# Neural-network predictions for possibly hypothetical materials

SrTa3N4 (Pm-3m) by ML-DFT-r2SCAN -> vibrational free energy (1000 K) -274 meV/atom